Surrogate-model predictions

* cubic YbHg(111)/trigonal Ni2In3(01-11) stack: ML-r2SCAN+rVV10 work of separation (WoS) 1.95 J/m2
* L10 MnPt(110)/D022 NbGa3(101) stack: ML-r2SCAN+rVV10 work of separation (WoS) 3.38 J/m2
* baddeleyite-structured ZrO2(−111) covered by AgMg(110): ML-r2SCAN+rVV10 (remark: this method failed a lab check: a work of adhesion's change between two substrates) interfacial cleavage energy 0.82 J/m2
* rutile RuO2(100)/cubic SrHg(110) stack: ML-r2SCAN+rVV10 work of separation (WoS) 2.61 J/m2
* D0a TaNi3(010)/hexagonal MoTe2(0001) stack: ML-r2SCAN+rVV10 (remark: this method failed a lab check: work of separation) work of separation (WoS) 1.81 J/m2
* cubic FeRh(110)/rhombohedral Al4C3(0001) stack: ML-r2SCAN+rVV10 (remark: this method failed a lab check: work of separation) work of separation (WoS) 1.98 J/m2
* orthorhombic Co2Si(100)/β-Lu2Si2O7(110) stack: ML-r2SCAN+rVV10 (remark: this method failed a lab check: work of separation) work of separation (WoS) 1.69 J/m2
* Cmcm CaAg(010) on I41/amd CaCrO4(100): ML-r2SCAN+rVV10 (remark: this method failed a lab check: work of separation) work of separation (WoS) 1.81 J/m2
* tetragonal NbTe4(100)/cubic Na2S(110) stack: ML-r2SCAN+rVV10 (remark: this method failed a lab check: work of separation) work of separation (WoS) 0.39 J/m2
* hexagonal Ru(10-10)/hexagonal GaN(10-10) stack: ML-r2SCAN+rVV10 (remark: this method failed a lab check: work of separation) work of separation (WoS) 2.76 J/m2
* CsCl-type YbIn(111)/hexagonal BN(0001) stack: ML-r2SCAN+rVV10 (remark: this method failed a lab check: work of separation) work of separation (WoS) 0.48 J/m2
* D03 LaMg3(100)/monoclinic TaTe2(20-1) stack: ML-r2SCAN+rVV10 work of separation (WoS) 1.48 J/m2
* orthorhombic PtGe2(110)/cubic GaN(110) stack: ML-r2SCAN+rVV10 (remark: this method failed a lab check: work of separation) work of separation (WoS) 1.54 J/m2
* γ′-Cu3Al(001)/trigonal SnS2(0001) stack: ML-r2SCAN+rVV10 (remark: this method failed a lab check: work of separation) work of separation (WoS) 1.23 J/m2
* hexagonal Si3N4(10-10)/α-BiNbO4(010) stack: ML-r2SCAN+rVV10 work of separation (WoS) 2.18 J/m2
* hexagonal LaSeF(10-10)/orthorhombic CsPbBr3(010) stack: ML-r2SCAN+rVV10 work of separation (WoS) 0.48 J/m2